At the ML-r2SCAN with HSE06 band edges level, an O self-interstitial in Bi2MoO6 (Pca2_1) (in the growth regime where the defect forms most readily) (remark: further charges may be stable) shows a formation energy (EF = Eg/2) of 2.4 eV.
According to ML-r2SCAN+U, Y2NiSiO6 (I-42d) (remark: without LO-TO splitting) has a highest-frequency Γ mode without LO–TO splitting of 901 cm^-1.
At the ML-HSE06 hybrid DFT level, Fe3GaSi3 (P4/nmm) shows an estimated energy gap of 0.0 eV.
At the ML-r2SCAN+rVV10 level, TeS (Fddd) shows a me* of 0.4 m_e.
According to ML-r2SCAN+U, CaSc2O4 (calcium scandium oxide) (Fd-3m) has a K0 of 145 GPa.
At the ML-r2SCAN meta-GGA level, Ta14V22Rh2W7 (I-4m2) shows an estimated energy gap of 0.0 eV.
According to ML-HSE06 hybrid DFT, a-GeTe (atomic ratio Ge:Te = 18:82) (remark: a learned potential made the glass) has an estimated bandgap energy with band tails omitted of 1.2 eV.
At the ML-r2SCAN meta-GGA level, Ca8Mg9Sc7CuPd7Au7 (Cmm2) shows an unscreened plasma frequency of 2.9 eV.
At the ML-r2SCAN+rVV10 with HSE06 band edges level, the Cu(100)/single-layer SnS2 junction (remark: this method failed a lab check) shows a barrier height ΦBn of 0.5 eV.
At the ML-r2SCAN+rVV10 level, a-GeSbSe (atomic ratio Ge:Sb:Se = 45:19:36) (remark: a learned potential made the glass) shows a formation energy per atom of 0.0 eV per atom.
According to ML-r2SCAN with HSE06's shift, amorphous Si42B37Al21 oxynitride with 50% N (remark: a learned potential made the glass; this method failed a lab check) has an estimated Tauc gap energy ET of 5.1 eV.
According to ML-r2SCAN meta-GGA, Ba3Mg3Si6Pt8 (P3m1) has a formation energy of -0.9 eV per atom.